Estimated by a model fitted to DFT

Q: What does ML-predicted HSE06 give for the complex formed by C in an interstitial position and vanadium in an interstitial position in hafnium oxide (HfO$_2$) in Pca2$_1$ (remark: shallow levels aren't counted)?
A: The transition level below conduction band (-1/-2) is 1.26 eV.